Calculated results with some random noise added

{"compound": "monoclinic hafnium(IV) oxide", "system": "Cu–In complex (Cuᵢ–In_Hf)", "method": "approximate HSE06", "(+/2+) level relative to the valence band maximum [eV]": 1.12}
{"compound": "HfZrO4", "space_group": "Pc", "system": "Sc on Hf's site next to W on Hf's site, an ordered alloy", "method": "approximate HSE06", "Eb (neutral defects, > 0 is attractive) [eV]": 2.72}
{"compound": "orthorhombic disilicon dinitride oxide", "space_group": "No. 36", "system": "N vacancy", "method": "approximate HSE06", "remark": "v_N(0) can rearrange into a lower defect; v_N can rearrange into a lower defect", "(0/+) level relative to the valence band maximum [eV]": 3.18}
{"compound": "W", "space_group": "Im-3m", "system": "Cu migration by the vacancy mechanism, bcc, on W's site, paired with a vacancy of W", "method": "approximate r2SCAN", "migration barrier in all three dimensions [eV]": 1.43}
{"compound": "rutile germanium(IV) oxide", "space_group": "No. 136", "system": "As interstitial migration, charge state +3", "method": "approximate r2SCAN", "migration barrier along [0 1 0] [eV]": 2}
{"compound": "gallium monophosphide", "system": "Cl interstitial migration, charge state -1", "method": "approximate r2SCAN", "migration barrier in all three dimensions [eV]": 0.58}
{"compound": "β-gallium sesquioxide", "system": "Zn–Sn complex (Zn_Ga–Sn_Ga)", "method": "approximate HSE06", "Eb ((Sn_Ga-Zn_Ga)⁰ formed from Sn_Ga⁺ + Zn_Ga⁻, > 0 is attractive) [eV]": 0.58}
{"compound": "low quartz (silicon(IV) oxide)", "system": "H–F complex (Hᵢ–F_O)", "method": "approximate HSE06", "Eb ((F_O-Hᵢ)⁰ formed from F_O⁺ + Hᵢ⁻, > 0 is attractive) [eV]": 3.53}
{"compound": "bixbyite diindium trioxide", "space_group": "No. 206", "system": "V_In-mediated Sc_In diffusion, charge state -3", "method": "approximate HSE06", "migration barrier in all three dimensions [eV]": 2.66}
{"compound": "tetragonal zirconium(IV) oxide", "space_group": "No. 137", "system": "V_Zr-mediated Y_Zr diffusion, charge state -5", "method": "approximate r2SCAN", "remark": "r2SCAN's barrier changed by -0.88 eV from the smaller supercell to the larger, so it may not be converged in the cell's size; The guest and the vacancy have formal charges of one sign, so they may repel, and be kept together only by the definition; With this defect the whole of the smaller supercell can distort from the tetragonal structure, and fall in r2SCAN by 0.9 eV; The lowest form's or the saddle's largest moves, in the smaller cell and then in HSE06, add up to over 0.8 Å, so HSE06's value is less sure", "barrier to migration along the (0 0 1) plane [eV]": 2.82}
{"compound": "gallium mononitride", "system": "Hf interstitial migration, charge state +2", "method": "approximate r2SCAN", "remark": "In r2SCAN a form with the displaced host atom further from the guest, or the host further rearranged, lies up to 0.1 eV below the lowest compact form", "barrier to migration along the (0 0 1) plane [eV]": 1.81}
{"compound": "InGaZnO4", "space_group": "P2/m", "system": "Mg on Zn's site next to interstitial F, an ordered alloy", "method": "approximate HSE06", "remark": "Mg_Zn–F_i can rearrange into a lower defect; F_i can rearrange into a lower defect", "Eb ((Mg_Zn-Fᵢ)⁻ formed from Mg_Zn⁰ + Fᵢ⁻, > 0 is attractive) [eV]": 0.35}
{"compound": "c-boron nitride", "system": "Si–Be complex (Si_B–Be_B)", "method": "approximate HSE06", "Eb (neutral defects, > 0 is attractive) [eV]": 6.75}
{"compound": "zincblende boron monoarsenide", "space_group": "No. 216", "system": "Pt interstitial migration, charge state 0", "method": "approximate r2SCAN", "migration barrier in all three dimensions [eV]": 1.26}
{"compound": "2H-MoS2", "space_group": "P63/mmc", "system": "C on S's site next to Ta on Mo's site", "method": "approximate HSE06", "Eb (EF at the VBM, > 0 is attractive) [eV]": -0.1}
{"compound": "4H-SiC", "space_group": "P63mc", "system": "B on C's site next to vanadium (V, which isn't a vacancy) on Si's site", "method": "approximate HSE06", "Eb (EF at the CBM, > 0 is attractive) [eV]": -0.57}
{"compound": "α-aluminum(III) oxide", "space_group": "No. 167", "system": "H–Hf complex (Hᵢ–Hf_Al)", "method": "approximate HSE06", "Eb ((Hf_Al-Hᵢ)²⁺ formed from Hf_Al⁺ + Hᵢ⁺, > 0 is attractive) [eV]": -0.55}
{"compound": "gallium monoarsenide", "system": "Zn–Ga complex (Zn_Ga–Ga_As)", "method": "approximate HSE06", "Eb ((Ga_As-Zn_Ga)⁺ formed from Ga_As⁺ + Zn_Ga⁻ + h⁺, > 0 is attractive) [eV]": 1.01}
{"compound": "orthorhombic yttrium(III) fluoride", "space_group": "No. 62", "system": "Co interstitial migration, charge state +3", "method": "approximate r2SCAN", "remark": "At the highest saddle the closed shell isn't the lowest electronic state; If the spin changes on the way, to 4 unpaired electrons, the barrier in r2SCAN could be as low as 2.11 eV; If the spin changes on the way, to 4 unpaired electrons, the barrier in HSE06 could be as low as 1.87 eV; If the spin changes on the way, to 2 unpaired electrons, the barrier in r2SCAN in the smaller cell could be as low as 2.62 eV", "migration barrier along [0 1 0] [eV]": 2.72}
{"compound": "Si", "space_group": "Fd-3m", "system": "Bi migration by the vacancy mechanism, diamond-cubic, on Si's site, paired with a vacancy of Si, charge +1", "method": "approximate r2SCAN", "remark": "r2SCAN's barrier changed by -0.30 eV from the smaller supercell to the larger, so it may not be converged in the cell's size; In r2SCAN, at the lowest form, the triplet lies only +0.11 eV from the closed shell before it relaxes, and it has a path only in the smaller cell", "migration barrier in all three dimensions [eV]": 1.72}
{"compound": "garnet Y₃Al₅O₁₂", "space_group": "No. 230", "system": "Mo interstitial migration, charge state +3, unpaired electrons: 3", "method": "approximate r2SCAN", "migration barrier in all three dimensions [eV]": 1.75}
{"compound": "MgO", "space_group": "Fm-3m", "system": "K migration by the interstitial mechanism, rock-salt, charge +1", "method": "approximate HSE06", "remark": "The lowest form's or the saddle's largest moves, in the smaller cell and then in HSE06, add up to over 0.8 Å, so HSE06's value is less sure", "migration barrier in all three dimensions [eV]": 1.48}
{"compound": "A-lanthanum sesquioxide", "system": "Zr–Sr complex (Zr_La–Sr_La)", "method": "approximate HSE06", "remark": "the host may rearrange around Sr_La–Zr_La(+1)", "Eb ((Sr_La-Zr_La)⁺ formed from Sr_La⁰ + Zr_La⁺, > 0 is attractive) [eV]": 0.73}
{"compound": "aluminium nitride", "system": "Hf interstitial migration, charge state +4", "method": "approximate r2SCAN", "remark": "In r2SCAN a form with the displaced host atom further from the guest, or the host further rearranged, lies up to 0.6 eV below the lowest compact form", "barrier to migration along the (0 0 1) plane [eV]": 1.96}
{"compound": "β-trisilicon tetranitride", "system": "vacancy–O complex (V_N–O_N)", "method": "approximate HSE06", "remark": "the host may rearrange around O_N–v_N(-3); the host may rearrange around O_N(-1)", "Eb ((O_N-V_N)³⁻ formed from O_N⁻ + V_N²⁻, > 0 is attractive) [eV]": 1.01}
{"compound": "fluorite-type calcium difluoride", "space_group": "No. 225", "system": "Pt interstitial migration, charge state 0", "method": "approximate HSE06", "migration barrier in all three dimensions [eV]": 0.96}
{"compound": "HfSiO4", "space_group": "I41/amd", "system": "B on Si's site next to N on O's site", "method": "approximate HSE06", "Eb ((B_Si-N_O)³⁺ formed from B_Si⁻ + N_O⁴⁺, > 0 is attractive) [eV]": 4.62}
{"compound": "aluminium arsenide", "system": "H–vacancy complex (Hᵢ–V_As)", "method": "approximate HSE06", "Eb ((V_As-Hᵢ)⁰ formed from V_As⁺ + Hᵢ⁻, > 0 is attractive) [eV]": 2.35}
{"compound": "rhombohedral lithium metatantalate", "space_group": "No. 161", "system": "Cu interstitial migration, charge state +1", "method": "approximate r2SCAN", "barrier to migration along the (0 0 1) plane [eV]": 0.39}
{"compound": "2H-WSe2", "space_group": "P63/mmc", "system": "Re on W's site next to a vacancy of W", "method": "approximate HSE06", "(-/0) level relative to the valence band maximum [eV]": -0.14}
{"compound": "hcp cobalt metal", "space_group": "No. 194", "system": "V_Co-mediated Pt_Co diffusion", "method": "approximate r2SCAN", "migration barrier in all three dimensions [eV]": 0.9}
{"compound": "rutile titanium(IV) oxide", "space_group": "No. 136", "system": "Mg at the Ti position", "method": "approximate HSE06", "remark": "sensitive to the host's soft mode", "(2-/0) level relative to the valence band maximum [eV]": 0.29}